Compound, Symmetry, Case, Theory, Remark, Result
NiAs-type CoAs, -, -, ML-DFT (r2SCAN), -, electron-phonon resistivity at 300 K 19 μΩ cm
DyPd2Zn, Fm-3m, (110) face, ML-DFT (r2SCAN), -, r²SCAN ΔE_ads(Cl) -2.4 eV
Zr4BS8, F-43m, (110) surface, ML-DFT (r2SCAN), -, surface energy γ 0.4 J m⁻²
MgBa7O8, P3m1, interstitial Ba, ML-hybrid DFT (HSE06), further charges may be stable, (+1/0) charge transition level above the VBM 3.5 eV
V2CoIr12Rh, I4/mmm, -, ML-DFT (r2SCAN), -, modulus of rigidity (G) 203 GPa
NdScO3, Pnma, -, ML-PBE0, 4f levels left out, estimated E_gap 6.9 eV
Na3Y2Br9, R-3c, "(11-20) face, from the bulk band edges", ML-r²SCAN+rVV10, -, VBM depth below vacuum 7.3 eV
Ba6P2S3, P-3m1, -, ML-r²SCAN+rVV10, -, modulus of rigidity (G) 19 GPa
Au(111)/scheelite-structured CaWO4(112), -, -, ML-r²SCAN+rVV10 with HSE06 band edges, -, E_c − E_F at the interface 2.1 eV
Cs4LaCe3S8, R-3m, -, ML-r²SCAN+rVV10, -, electron effective mass m* 0.9 m_e
CoSi2(111)/1L-phosphorene, -, -, ML-r²SCAN+rVV10 with HSE06 band edges, this method failed a lab check, E_c − E_F at the interface 0.6 eV
P6/mmm VB2(10-11) on I41/a BaMoO4(101), -, -, ML-r²SCAN+rVV10 with HSE06 band edges, this method failed a lab check, E_c − E_F at the interface 1.3 eV